Calculated results with some random noise added

1. diamond-cubic elemental silicon (Fd-3m), H_{i} migration, q=-1: approximate r2SCAN meta-GGA migration barrier (in all three dimensions) 0.08 eV
2. AlN (P63mc), In migration by the interstitial mechanism, wurtzite, charge +1: approximate HSE06 hybrid DFT (remark: r2SCAN's barrier changed by +0.47 eV from the smaller supercell to the larger, so it may not be converged in the cell's size) migration barrier (within the (0 0 1) plane) 0.56 eV
3. monoclinic hafnium(IV) oxide (P21/c), In_{i} migration, q=+3: approximate HSE06 hybrid DFT migration barrier (within the (-1 0 2) plane) 2.27 eV
4. InP (F-43m), W migration by the interstitial mechanism, zinc-blende, charge +1, unpaired electrons: 1: approximate HSE06 hybrid DFT (remark: The search reached its limit of time before it had tried every likely hop, so a lower path is likelier than usual; If the spin changes on the way, to 3 unpaired electrons, the barrier in r2SCAN could be as low as 0.95 eV; If the spin changes on the way, to 3 unpaired electrons, the barrier in HSE06 could be as low as 0.78 eV) migration barrier (in all three dimensions) 0.96 eV
5. rock-salt titanium(IV) carbide (Fm-3m), zinc–vacancy pair moving on the titanium sublattice: approximate r2SCAN meta-GGA (remark: The search reached its limit of time before it had tried every likely hop, so a lower path is likelier than usual; The C atoms round a vacancy of Ti can bond to each other in many ways, of which a search meets only some) migration barrier (in all three dimensions) 5.32 eV
6. MoS2 (P63/mmc), H migration by the interstitial mechanism, bulk 2H, charge -1: approximate r2SCAN meta-GGA migration barrier (within the (0 0 1) plane) 0.34 eV
7. monoclinic zirconium(IV) oxide (P21/c), Ge_{i} migration, q=+4: approximate r2SCAN meta-GGA migration barrier (within the (1 0 0) plane) 2.67 eV
8. θ-aluminum(III) oxide (C2/m), Ar_{i} migration, q=0: approximate HSE06 hybrid DFT migration barrier (along [0 1 0]) 0.31 eV
9. AlAs (F-43m), Zn migration by the interstitial mechanism, zinc-blende, charge +2: approximate HSE06 hybrid DFT migration barrier (in all three dimensions) 0.25 eV
10. zircon-type hafnium(IV) silicate (I41/amd), Ge_{i} migration, q=0: approximate r2SCAN meta-GGA (remark: The lowest form's or the saddle's largest moves, in the smaller cell and then in HSE06, add up to over 0.8 Å, so HSE06's value is less sure) migration barrier (along [0 0 1]) 0.59 eV
11. WSe2 (P63/mmc), Pd migration by the interstitial mechanism, bulk 2H, charge 0: approximate r2SCAN meta-GGA migration barrier (within the (0 0 1) plane) 0.52 eV
12. hcp elemental ruthenium (P63/mmc), silicon–vacancy pair moving on the ruthenium sublattice: approximate r2SCAN meta-GGA migration barrier (in all three dimensions) 2.06 eV
13. bixbyite yttrium sesquioxide (Ia-3), hafnium–vacancy pair moving on the yttrium sublattice, q=-2: approximate HSE06 hybrid DFT migration barrier (in all three dimensions) 3.36 eV
14. zinc-blende ZnS (F-43m), nitrogen–vacancy pair moving on the sulfur sublattice, q=-1: approximate r2SCAN meta-GGA (remark: The lowest form's or the saddle's largest moves, in the smaller cell and then in HSE06, add up to over 0.8 Å, so HSE06's value is less sure) migration barrier (in all three dimensions) 3.81 eV
15. β-trisilicon tetranitride (P63/m), Br_{i} migration, q=-1: approximate r2SCAN meta-GGA migration barrier (along [0 0 1]) 0.4 eV
16. α-quartz silicon(IV) oxide (P3221), As_{i} migration, q=+1, unpaired electrons: 2: approximate r2SCAN meta-GGA (remark: The lowest form's or the saddle's largest moves, in the smaller cell and then in HSE06, add up to over 0.8 Å, so HSE06's value is less sure) migration barrier (along [0 0 1]) 0.15 eV
17. SnO2 (P42/mnm), Mg migration by the interstitial mechanism, rutile, charge +2: approximate r2SCAN meta-GGA migration barrier (along [0 0 1]) 0.1 eV
18. CaF2 (Fm-3m), Co migration by the interstitial mechanism, fluorite-type, charge +1, unpaired electrons: 2: approximate r2SCAN meta-GGA migration barrier (in all three dimensions) 1.48 eV
19. zinc-blende boron monoarsenide (F-43m), F_{i} migration, q=+1: approximate r2SCAN meta-GGA (remark: At the lowest form or the saddle a carrier is only weakly bound, and spreads over much of the supercell; The program warned of excitonic_instability at the lowest form or on the highest hop, so an electronic state may not be the lowest) migration barrier (in all three dimensions) 1.72 eV
20. C54 titanium disilicide (Fddd), gold–vacancy pair moving on the titanium sublattice: approximate r2SCAN meta-GGA migration barrier (along [0 1 1]) 4.65 eV
21. zircon-type ZrSiO4 (I41/amd), Sn_{i} migration, q=+4: approximate r2SCAN meta-GGA (remark: In r2SCAN a form with the displaced host atom further from the guest, or the host further rearranged, lies up to 0.6 eV below the lowest compact form) migration barrier (along [0 0 1]) 0.53 eV
22. ZnTe (F-43m), Co migration by the interstitial mechanism, zinc-blende, charge +1, unpaired electrons: 2: approximate HSE06 hybrid DFT (remark: The search reached its limit of time before it had tried every likely hop, so a lower path is likelier than usual) migration barrier (in all three dimensions) 0.84 eV
23. rhombohedral yttrium oxide fluoride (R-3m), S_{i} migration, q=-2: approximate HSE06 hybrid DFT (remark: In r2SCAN a form with the displaced host atom further from the guest, or the host further rearranged, lies up to 0.2 eV below the lowest compact form) migration barrier (within the (0 0 1) plane) 1.04 eV
24. orthorhombic disilicon dinitride oxide (Cmc21), Mn_{i} migration, q=0, unpaired electrons: 3: approximate r2SCAN meta-GGA (remark: In HSE06 the form with 5 unpaired electrons is 0.12 eV lower, and its own barrier is 0.47 eV) migration barrier (along [0 0 1]) 0.87 eV
25. fcc platinum (Fm-3m), palladium–vacancy pair moving on the platinum sublattice: approximate r2SCAN meta-GGA migration barrier (in all three dimensions) 0.84 eV
26. hexagonal lanthanum sesquioxide (P-3m1), aluminum–vacancy pair moving on the lanthanum sublattice, q=-3: approximate HSE06 hybrid DFT (remark: The lowest form's or the saddle's largest moves, in the smaller cell and then in HSE06, add up to over 0.8 Å, so HSE06's value is less sure) migration barrier (within the (0 0 1) plane) 1.5 eV
27. β-gallium sesquioxide (C2/m), Mn_{i} migration, q=+2, unpaired electrons: 5: approximate r2SCAN meta-GGA migration barrier (along [0 1 0]) 1.14 eV
28. zinc-blende cadmium(II) telluride (F-43m), Ti_{i} migration, q=+1, unpaired electrons: 3: approximate r2SCAN meta-GGA (remark: The search reached its limit of time before it had tried every likely hop, so a lower path is likelier than usual) migration barrier (in all three dimensions) 0.91 eV
29. wurtzite beryllium monoxide (P63mc), Br_{i} migration, q=+1: approximate r2SCAN meta-GGA migration barrier (within the (0 0 1) plane) 2.17 eV
30. diamond-cubic carbon (Fd-3m), Na_{i} migration, q=+1: approximate HSE06 hybrid DFT migration barrier (in all three dimensions) 2.5 eV
31. rock-salt zirconium(III) nitride (Fm-3m), copper–vacancy pair moving on the zirconium sublattice: approximate r2SCAN meta-GGA migration barrier (in all three dimensions) 3.26 eV
32. Cu (Fm-3m), Pt migration by the vacancy mechanism, fcc, on Cu's site, paired with a vacancy of Cu: approximate r2SCAN meta-GGA migration barrier (in all three dimensions) 1.97 eV